Estimates, from a fitted model

For each compound: ML-estimated volume per atom [Å³]; ML-estimated coefficient of thermal conductivity [W/(m K)]; ML-estimated Debye temperature [K]
KRhSe2: 23 2.72 257
Sr28Co11 (Imm2): 40 0.94 146
CdSnTeO6: 12.7 6.4 375
NiIn3: 21 28.1 242
YSiPt: 18.4 16.0 303
Na5I7 (Cc): 37 0.63 125
Na2PtC4S4N4: 18.9 2.02 201
F3FeH3N: 9.4 2.03 387
HfTi2O6: 11.0 3.40 559
Fe2Si2O7: 11.0 7.5 608
HgTe3Ag4O (P212121): 24 0.267 121
LaNi9As4: 13.5 10.1 340
KHGe2O2: 17.0 2.18 287
Fe2CO: 9.5 10.6 442
Ti0.8FeHf0.2Sb: 17.5 6.0 342
Ca4PdO6: 12.7 2.37 479
Sr5Cd2Ta4O2: 24 4.07 227
RuNiGe: 12.9 6.4 340
RbGa7Se11: 26 1.07 219
Ca3Gd2As4O16 (C2/c): 13.3 2.34 396
O6H4Cl5Mo2Se4: 18.3 1.25 186
CuH2C2BrP: 15.2 1.98 212
ScSiCu: 15.7 9.7 501
P4Sm3Ge4: 20 11.3 343
SrBi2Fe2O7: 13.6 2.29 316
LaOsH3: 11.6 9.2 314
SrMg6Cu2As6: 21 2.68 341
Na2Si4H6Se2O7F6: 13.4 1.31 290
CrNiGe: 12.8 4.30 358
CsCuO3: 19.1 2.08 185
CuB5N2H12F2 (P212121): 8.7 2.01 353
Mn2P5: 13.8 12.3 690